Machine-learning estimates for possibly hypothetical materials

At the ML-r²SCAN level, Ge and Zn on each other's sites in HfZnGe in P63/mmc (charge: 0) shows an antisite pair formation energy (nearby sites) of 0.72 eV.
At the ML-r²SCAN level, a pair of S_Al and Al_S antisite defects in tetragonal Al2SeS2 in I4/mmm (charge: 0) shows an antisite pair formation energy (nearby sites) of 4.95 eV.
At the ML-r²SCAN level, a pair of Li_B and B_Li antisite defects in hexagonal LiBO2 in P6_3/mmc (charge: 0) shows an antisite pair formation energy (nearby sites) of 3.03 eV.
According to ML-r²SCAN, a pair of Cu_Y and Y_Cu antisite defects in monoclinic Y2CuSn in P2_1/m (charge: 0) has an antisite pair formation energy (nearby sites) of 2.82 eV.
At the ML-r²SCAN level, a pair of Ir_Ni and Ni_Ir antisite defects in hexagonal Y3NiIr2Al3 in P-62m (charge: 0) shows an antisite pair formation energy (nearby sites) of 0.23 eV.
According to ML-r2SCAN+rVV10, a pair of Ge_Sn and Sn_Ge antisite defects in monoclinic SnGeSe2 in Pm (charge: 0) has an antisite pair formation energy (nearby sites) of -0.03 eV.
According to ML-r2SCAN+rVV10, a pair of Ni_Te and Te_Ni antisite defects in monoclinic NiSbTe in P2_1/c (charge: 0) has an antisite pair formation energy (nearby sites) of 3.32 eV.
According to ML-r²SCAN, a pair of Zn_Au and Au_Zn antisite defects in orthorhombic Ti2AuZn3 in Fmmm (charge: 0) has an antisite pair formation energy (nearby sites) of 0.15 eV.
According to ML-r²SCAN, Be and Pd on each other's sites in Pd2Be in I4/mmm (charge: 0) has an antisite pair formation energy (nearby sites) of 2.23 eV.
At the ML-r²SCAN level, Ir and Si on each other's sites in Ir2ZnSi in P4/mmm (charge: 0) shows an antisite pair formation energy (nearby sites) of 2.43 eV.
At the ML-r²SCAN level, the erbium–indium anti-site defect pair in rhombohedral Er7In9O24 in R-3 (charge: 0) shows an antisite pair formation energy (nearby sites) of 0.21 eV.
According to ML-r²SCAN, a pair of As_Se and Se_As antisite defects in orthorhombic Al5As3Se3 in Pmm2 (charge: 0) has an antisite pair formation energy (nearby sites) of 0.89 eV.
According to ML-r2SCAN+rVV10, a pair of Cd_Cs and Cs_Cd antisite defects in tetragonal CsCdInGa2P4 in P4/nmm (charge: 0) has an antisite pair formation energy (nearby sites) of 2.52 eV.
At the ML-r²SCAN level, a pair of C_Sc and Sc_C antisite defects in orthorhombic ScZr2C2N in Immm (charge: 0) shows an antisite pair formation energy (nearby sites) of 11.41 eV.
At the ML-r²SCAN level, a pair of Al_Zn and Zn_Al antisite defects in orthorhombic V6ZnAl in Amm2 (charge: 0) shows an antisite pair formation energy (nearby sites) of -0.03 eV.
According to ML-r²SCAN, a pair of Mn_Ge and Ge_Mn antisite defects in triclinic TmMn6Ni6Sn2Ge8 in P1 (charge: 0) has an antisite pair formation energy (nearby sites) of 1.16 eV.
At the ML-r²SCAN level, a pair of Pb_Zr and Zr_Pb antisite defects in tetragonal Ba8PbZr7O24 in I4mm (charge: 0) shows an antisite pair formation energy (nearby sites) of 0.09 eV.
According to ML-r2SCAN+rVV10, the V–Li exchange defect in rhombohedral LiVMoO6 in R3 (charge: 0) has an antisite pair formation energy (nearby sites) of 1.96 eV.
According to ML-r²SCAN, Ag and Fe on each other's sites in ThFe6Ag2Pb3 in C2/c (charge: 0) has an antisite pair formation energy (nearby sites) of 0.05 eV.
According to ML-r²SCAN, a pair of Ni_C and C_Ni antisite defects in orthorhombic Lu3NiC4 in Immm (charge: 0) has an antisite pair formation energy (nearby sites) of 2.34 eV.
At the ML-r²SCAN level, a pair of S_In and In_S antisite defects in tetragonal In3S in I-42m (charge: 0) shows an antisite pair formation energy (nearby sites) of 1.47 eV.
According to ML-r²SCAN, a pair of Sc_Sb and Sb_Sc antisite defects in rhombohedral ScSbTe3 in R3m (charge: 0) has an antisite pair formation energy (nearby sites) of -0.12 eV.
According to ML-r²SCAN, the Rh–V exchange defect in orthorhombic V6Rh5 in Ibam (charge: 0) has an antisite pair formation energy (nearby sites) of 0.68 eV.
At the ML-r²SCAN level, a pair of Ti_Rh and Rh_Ti antisite defects in rhombohedral ScTi2Rh2 in R3m (charge: 0) shows an antisite pair formation energy (nearby sites) of 1.09 eV.